Estimates for ideal, clean interfaces

* P-31c Ti3O(0001) on P63/mmc CuS(0001): ML-estimated r²SCAN+rVV10 W_sep 5.09 J m-2
* LaPd3(100) with a Mo3Ga(110) overlayer: ML-estimated r²SCAN+rVV10 W_sep 4.1 J m-2